Approximate values: calculated results with some random noise added.

For reference, the approximate r2SCAN+rVV10 with HSE06 band edges hole barrier for an Au(111)/Al2Ge2O7(11-1) stack (remark: this method failed a lab check: a barrier's change between two metals on one substrate) is 3.16 eV.
For the electron barrier for a Ru(0001)/CaIn2P2(0001) stack (remark: this method failed a lab check: a barrier's change between two metals on one substrate), the approximate r2SCAN+rVV10 with HSE06 band edges value is about 1.4 eV.
For reference, the approximate r²SCAN binding energy (positive if they attract) (Ti_Ga(+1) + Zn_Ga(-1) → Ti_Ga–Zn_Ga(0)) for the (Zn_Ga–Ti_Ga) defect complex in monoclinic Ga2O3 is about 0.53 eV.
For the solute-vacancy binding energy (positive if they attract) of Ni migration by the vacancy mechanism in Ru (P63/mmc, hcp, on Ru's site, paired with a vacancy of Ru), approximate r²SCAN yields 0.2 eV.
Applied to the selenium dopant replacing silicon at film site 10, next to 5 Ti and 4 Si atoms, in sample 24 of an amorphous Ti0.50Si0.50 contact to silicon, approximate r2SCAN (VASP, relaxed) gives the segregation energy from the bulk as -1.53 eV.
According to approximate r2SCAN+rVV10 with HSE06 band edges, the conduction offset (film less substrate) for the CaSe(100)/InN(11-20) interface equals 2.3 eV.
Evaluating the transition level above valence band (0/-1) for Al on Si's site next to B on Si's site in α-quartz SiO2 (P3221) (remark: the host may rearrange around Al_Si–B_Si(0)) with approximate PBE0 gives 2.20 eV.
Approximate r2SCAN+rVV10 with HSE06 band edges hole barrier from the lower sheet into the upper for a WSTe/MoS2 van der Waals heterostructure (remark: this method failed a lab check: barrier for holes): about -1.27 eV.
The predicted energy relative to the main interface site (in place of Al, in the interior of AlAs) for Si in place of Al or Ga at the interface of AlAs on GaAs(001) (1.56×10¹⁴ per cm²), using approximate HSE, is 0.0 eV.
Modelling R-3m CdCl2(0001) on I41/a CaMoO4(112) with approximate r2SCAN+rVV10 with HSE06 band edges, one finds that the conduction offset (film less substrate) is 0.5 eV.
System: B substituting for Si in atomic layer 2 of the interface between amorphous Ti0.50(Si,Ge)0.50 and Si0.5Ge0.5 (site 4, coordinated by 2 Ti and 3 Si, sample 13); functional: approximate r2SCAN (VASP, relaxed); shift of the electron barrier: 0.1 eV.
Result for the (F_O–Al_Si) defect complex in sinoite (Si2N2O), approximate HSE level, binding energy (positive if they attract) (Al_Si(-1) + F_O(+1) → Al_Si–F_O(0)): about 1.87 eV.
The hole barrier from the lower sheet into the upper for SiH on WSi2N4 (remark: this method failed a lab check: barrier for holes), according to approximate r2SCAN+rVV10 with HSE06 band edges, is about 0.4 eV.
